Machine-learning estimates, not calculations

* P6₄22 tantalum disilicide (101̄1)/P6/mmm vanadium diboride (101̄1) interface: ML-predicted r2SCAN+rVV10 work of separation 3 J/m²
* Pm3̄m TiRu(110)/Cmcm yttrium monosilicide (001) interface: ML-predicted r2SCAN+rVV10 work of separation 2.96 J/m²